Surrogate-model predictions

- Pm-3m PdCu3(110) on P42/nmc ZrO2(001): ML-r2SCAN+rVV10 (remark: this method failed a lab check: work of separation) interface separation energy 1.28 J m⁻²
- tetragonal Ta2Si(101)/rhombohedral RbTmO2(10-14) interface: ML-r2SCAN+rVV10 (remark: this method failed a lab check: work of separation) interface separation energy 1.45 J m⁻²
- cubic GaP(110)/tetragonal BiOCl(001) interface: ML-r2SCAN+rVV10 interface separation energy 0.18 J m⁻²
- α-GaGeTe(0001)/trigonal SrSb2O6(10-11) interface: ML-r2SCAN+rVV10 interface separation energy 0.35 J m⁻²
- tetragonal CuAl2(101)/cubic TiC(100) interface: ML-r2SCAN+rVV10 interface separation energy 2.4 J m⁻²
- cubic SrTl(100)/cubic LaPt2(110) interface: ML-r2SCAN+rVV10 interface separation energy 2.22 J m⁻²
- trigonal SrMg2Sb2(10-11)/orthorhombic BaSiN2(010) interface: ML-r2SCAN+rVV10 interface separation energy 0.63 J m⁻²
- fcc Ni(110)/cubic Pd3Sn(111) interface: ML-r2SCAN+rVV10 interface separation energy 3.49 J m⁻²
- tetragonal Ba2Nb5O9(001)/rhombohedral Ba2NF(10-14) interface: ML-r2SCAN+rVV10 (remark: this method failed a lab check: work of separation) interface separation energy 2.4 J m⁻²
- Fm-3m Rh(100) on I-42m Cu2ZnGeSe4(001): ML-r2SCAN+rVV10 (remark: this method failed a lab check: work of separation) interface separation energy 1.99 J m⁻²
- P63/mmc Cd(10-10) on Pnna SnWO4(010): ML-r2SCAN+rVV10 (remark: this method failed a lab check: work of separation) interface separation energy 0.5 J m⁻²
- P63/mcm Zr5Si3(10-10) on I-43d Y2C3(100): ML-r2SCAN+rVV10 interface separation energy 2.71 J m⁻²
- film of Sr(111) on C40-type TaSi2(0001): ML-r2SCAN+rVV10 (remark: this method has passed no lab check, and failed one on pairs that react) work of interfacial separation per unit area 1.93 J m⁻²
- film of V(110) on Ta-terminated ε-Fe2N-type Ta2N(10−11): ML-r2SCAN+rVV10 (remark: this method has passed no lab check, and failed one on pairs that react) work of interfacial separation per unit area 5.08 J m⁻²
- hexagonal TiB2(10-11)/C15 YNi2(111) interface: ML-r2SCAN+rVV10 interface separation energy 3.5 J m⁻²
- orthorhombic Cu3Sn(001)/rhombohedral NiS(11-20) interface: ML-r2SCAN+rVV10 interface separation energy 1.44 J m⁻²
- cubic TmAu(100)/hexagonal Zr3Al3C5(0001) interface: ML-r2SCAN+rVV10 interface separation energy 2.95 J m⁻²
- R-3m Ba3V2O8(0001) on P4/mbm KAlF4(001): ML-r2SCAN+rVV10 interface separation energy 0.56 J m⁻²
- P4/nmm BaHI(001) on Ia-3 In2O3(100): ML-r2SCAN+rVV10 interface separation energy 0.63 J m⁻²
- orthorhombic Pt2Ge3(100)/cubic FeCo(110) interface: ML-r2SCAN+rVV10 interface separation energy 3.35 J m⁻²
- Pm-3m MgPd(110) on Fm-3m Na2S(111): ML-r2SCAN+rVV10 (remark: this method failed a lab check: work of separation) interface separation energy 0.46 J m⁻²
- Pm-3m ThRh3(110) on P63/mmc Ti3Al(0001): ML-r2SCAN+rVV10 interface separation energy 5.18 J m⁻²
- orthorhombic BaTiO3(100)/cubic CsPbBr3(100) interface: ML-r2SCAN+rVV10 interface separation energy 1.06 J m⁻²
- P-6m2 TaN(10-10) on Fd-3m LaMg2(100): ML-r2SCAN+rVV10 interface separation energy 2.18 J m⁻²
- film of CuZn(110) on rutile-type MgF2(101): ML-r2SCAN+rVV10 (remark: this method failed a lab check: a work of adhesion's change between two substrates) work of interfacial separation per unit area 0.41 J m⁻²
- film of Sr(001) on molybdenum disilicide-type WSi2(101): ML-r2SCAN+rVV10 (remark: this method has passed no lab check, and failed one on pairs that react) work of interfacial separation per unit area 2.16 J m⁻²
- delafossite PtCoO2(01-12)/cubic CoAl(110) interface: ML-r2SCAN+rVV10 interface separation energy 2.97 J m⁻²
- Pm-3m LaSn3(100) on I4/mcm V5Si3(100): ML-r2SCAN+rVV10 interface separation energy 3.34 J m⁻²
- trigonal TiSe2(0001)/CsCl-type TmTl(111) interface: ML-r2SCAN+rVV10 interface separation energy 1.81 J m⁻²
- cubic TaIr3(111)/bcc Na(110) interface: ML-r2SCAN+rVV10 interface separation energy 1.71 J m⁻²
- hcp Os(10-11)/rhombohedral TiNb3O6(10-11) interface: ML-r2SCAN+rVV10 (remark: this method failed a lab check: work of separation) interface separation energy 2.14 J m⁻²
- fcc Ag(110)/orthorhombic LaRh(010) interface: ML-r2SCAN+rVV10 interface separation energy 2.06 J m⁻²